Estimated by a model fitted to DFT

| Formula | Space group | Case | Functional | Remark | Result |
|---|---|---|---|---|---|
| baddeleyite (ZrO2) | - | complex of Y on the Zr sublattice and a single O interstitial at nearest-neighbour separation | ML-HSE06 | shallow levels aren't counted | transition level above valence band (-1/-3) 2.65 eV |
| quartz-type GeO2 | - | first-neighbour pair formed by Fe on the Ge sublattice and the Te_O substitutional defect | ML-estimated HSE06 | shallow levels aren't counted | +4/+3 thermodynamic level (from VBM) 0.44 eV |
| 2H-MoS2 | P63/mmc | V_Mo-Cu_i pair | ML-predicted HSE06 | shallow levels aren't counted | -1/-2 charge-state transition energy above the VBM 0.93 eV |
| o-HfO2 | Pca21 | F on O's site next to S on O's site | estimated HSE06 | shallow levels aren't counted | transition level above valence band (+1/-1) 5.39 eV |
| 3C-SiC | - | Cl substituting for C with Ga substituting for C as its nearest neighbour | estimated HSE06 | shallow levels aren't counted | +2/+1 thermodynamic level (from VBM) 1.79 eV |
| orthorhombic Si2N2O | - | Se on N's site next to a vacancy of N | surrogate HSE06 | shallow levels aren't counted | E(+2/+1) − E_VBM 2.11 eV |
| hexagonal La2O3 | - | Re_La substitution next to a K_i interstitial | surrogate HSE06 | shallow levels aren't counted | transition level above valence band (0/-1) 4.47 eV |
| hafnon, HfSiO4 | - | Ta_Si-Zn_Si pair | surrogate HSE06 | shallow levels aren't counted | 0/-1 level relative to the VBM 1.43 eV |
| MgO | Fm-3m | In on Mg's site next to Zr on Mg's site | ML-HSE06 | shallow levels aren't counted | ε(+2/+1) referenced to the valence band edge 4.96 eV |
| wurtzite ZnO | - | Sn on Zn's site next to Ta on Zn's site | ML-HSE06 | shallow levels aren't counted | transition level for +5/+3 relative to the VBM 1.17 eV |
| zinc-blende GaP | F-43m | Al_Ga substitution next to carbon substituting for gallium | ML-estimated HSE06 | shallow levels aren't counted | +1/0 thermodynamic level (from VBM) 1.56 eV |
| rutile TiO2 | P42/mnm | single Zr atom replacing Ti immediately neighbouring O at an interstitial site | estimated HSE06 | shallow levels aren't counted | transition level for 0/-2 relative to the VBM 1.94 eV |
| corundum (Al2O3) | - | Ni interstitial immediately neighbouring Si substituting for Al | ML-predicted HSE06 | shallow levels aren't counted | transition level above valence band (+3/+2) 2.35 eV |
| InGaZnO4 | P2/m | nearest-neighbour configuration of substitutional Si on the Ga site and the Fe-on-Zn substitution, an ordered alloy | estimated HSE06 | shallow levels aren't counted | transition level above valence band (+2/+1) 1.78 eV |
| cubic GaAs | - | hafnium substituting for gallium paired with a Si_Ga substitution | ML-estimated HSE06 | shallow levels aren't counted | (+1/0) level measured from the valence band maximum 1.33 eV |
| wurtzite AlN | - | complex of Sc at a site normally held by Al and Y on the Al sublattice at nearest-neighbour separation | ML-HSE06 | shallow levels aren't counted | 0/-1 charge-state transition energy above the VBM 5.48 eV |